ML-r²SCAN predicts that MnCoAl₂ in I4/mmm has a transport spin polarization of 20 %.
ML-r²SCAN predicts that Mn₆NbNi₅ in Immm has a transport spin polarization of 45 %.
ML-r²SCAN predicts that Ca₃Mg₂Fe₂TePt₅ in C2/m has a transport spin polarization of 24 %.
ML-r²SCAN gives La₄Zn₇Cu₁₀Ni₂Au₅ in P3m1 a transport spin polarization of 2 %.